Surrogate-model predictions for possibly hypothetical materials (not simulated directly)

With ML-r2SCAN+rVV10, we obtain for ZrAsTe (space group P4/nmm) a volume of 23.9 Å³/atom.